# Predictions of a model fitted to DFT for materials that may not exist

Calculations on the (10-10) surface plane of C25 Cu2 Nb8 Y15 in #194 with an ML model of the study of adsorption in HSE06 (starting from r2SCAN's structures) yield an adsorption energy of CO by HSE06 of -2.18 eV.

With ML-r2SCAN meta-GGA, we obtain for the (100) surface of Ni7RhPt2 in P-1 an adsorption energy of F by r2SCAN of -0.52 eV.

With ML-r2SCAN meta-GGA, we obtain for the (100) surface plane of iridium monoboride in #62 an adsorption energy of Cl by r2SCAN of -1.18 eV.

With ML-BEEF-vdW, on RPBE's structures, we obtain for the (010) surface plane of Cu2 La2 Rh1 in #63 an adsorption energy of N by BEEF-vdW of -0.73 eV.

With ML-r2SCAN meta-GGA, we obtain for the (301) surface plane of Ga4 Ni1 Zn1 in #140 an adsorption energy of OH by r2SCAN of -0.53 eV.

With ML-r2SCAN meta-GGA, we obtain for the (131) surface of CaMgAg in C2/m an adsorption energy of O by r2SCAN of -2.45 eV.

Calculations on the (0001) surface plane of C1 Ge1 Ti2 in #194 with ML-RPBE yield an adsorption energy of N by RPBE of -2.39 eV.

With ML-r2SCAN meta-GGA, we obtain for the (001) surface plane of Pd3 Ru5 in #25 an adsorption energy of C by r2SCAN of 2.63 eV.

With ML-r2SCAN meta-GGA, we obtain for the (102) surface plane of Ta1 Te4 Ti1 in #10 an adsorption energy of CO by r2SCAN of -0.70 eV.

With ML-RPBE, we obtain for the (010) surface plane of Ge4 O3 S1 Sn1 Th3 in #47 an adsorption energy of CO by RPBE of -0.42 eV.

Calculations on the (110) surface plane of Mg2 Nb1 in #140 with an ML model of the study of adsorption in HSE06 (starting from r2SCAN+rVV10's structures) yield an adsorption energy of CO by HSE06 of -2.15 eV.

Calculations on the (221) surface plane of N4 Y3 Zr2 in #12 with ML-RPBE yield an adsorption energy of N by RPBE of -2.72 eV.